compound	symmetry	system	functional	remark	result
ordered Ge<sub>0.3125</sub>Si<sub>0.6875</sub>	P1	Fe replacing Ge (Fe<sub>Ge</sub>)	ML-r2SCAN with HSE06 band edges	further charges may be stable	(0/-) CTL above the VBM 0.67 eV
Ni<sub>4</sub>Zr<sub>3</sub>As<sub>4</sub>(101) slab	I-42m	-	an ML model of the study of adsorption in HSE06 (starting from r2SCAN's structures)	-	CO adsorption energy (HSE06) -2.17 eV
Bi<sub>2</sub>Te<sub>3</sub>(001) slab	Fddd	from the bulk band edges	ML-r2SCAN+rVV10	-	valence band maximum below the vacuum level 5.13 eV
SrVO<sub>3</sub>/Si(111) contact	-	-	ML-r2SCAN meta-GGA	-	interfacial energy γ -2.02 J m⁻²
Zn<sub>2</sub>Pt<sub>4</sub>TaTi	P4/mmm	-	ML-r2SCAN meta-GGA	-	enthalpy of formation -0.74 eV per atom
Zn<sub>3</sub>Mn	R-3m	-	ML-r2SCAN meta-GGA	-	enthalpy of formation -0.08 eV per atom
GaSi<sub>3</sub>N<sub>5</sub>(010) slab	Cm	from the bulk band edges	ML-r2SCAN meta-GGA	-	valence band maximum below the vacuum level 5.94 eV
(Ga<sub>2</sub>O<sub>3</sub>)<sub>0.418</sub>(ZnO)<sub>0.298</sub>(SnO<sub>2</sub>)<sub>0.17</sub>(MgO)<sub>0.113</sub> glass	-	-	ML-r2SCAN+rVV10	a learned potential made the glass	mass density 5.38 g/cc